Machine-learning estimates, not calculations

Pd₄S(001) on top of Li₃P(0001) by ML-predicted r²SCAN+rVV10 (remark: this method failed a lab check: work of separation) => work per unit area to separate the interface into two free surfaces 2.11 J m⁻²
KDyS₂(101̄4) on top of ZnSnSb₂(110) by ML-predicted r²SCAN+rVV10 => work per unit area to separate the interface into two free surfaces 0.5 J m⁻²
Nb₃B₄(001) on top of AgYTe₂(100) by ML-predicted r²SCAN+rVV10 (remark: this method failed a lab check: work of separation) => work per unit area to separate the interface into two free surfaces 1.92 J m⁻²
Ag₂GeS₃(100) on top of Hf₂N₂S(0001) by ML-predicted r²SCAN+rVV10 => work per unit area to separate the interface into two free surfaces 0.48 J m⁻²
C2/m Nb2Se(001) on I-42m Ag2BaGeS4(001) by ML-predicted r²SCAN+rVV10 (remark: this method failed a lab check: work of separation) => work per unit area to separate the interface into two free surfaces 0.65 J m⁻²
Bi₂SiO₅(100) on top of Ta₃N₅(110) by ML-predicted r²SCAN+rVV10 => work per unit area to separate the interface into two free surfaces 1.74 J m⁻²
Pm-3m SrTl(100) on Pm-3n V3Ge(100) by ML-predicted r²SCAN+rVV10 => work per unit area to separate the interface into two free surfaces 2.1 J m⁻²
PtSn(101̄1) on top of PaN(111) by ML-predicted r²SCAN+rVV10 => work per unit area to separate the interface into two free surfaces 3.84 J m⁻²